Machine-learning estimates, not calculations

Formula  Functional  Remark  Work of interfacial separation [J m-2]
tetragonal niobium arsenide (001)/tetragonal Ta2Ni (110) interface  ML-r²SCAN+rVV10  -  5
orthorhombic nickel germanide (101)/tetragonal tellurium dioxide (110) interface  ML-r²SCAN+rVV10  this method failed a lab check: work of separation  0.8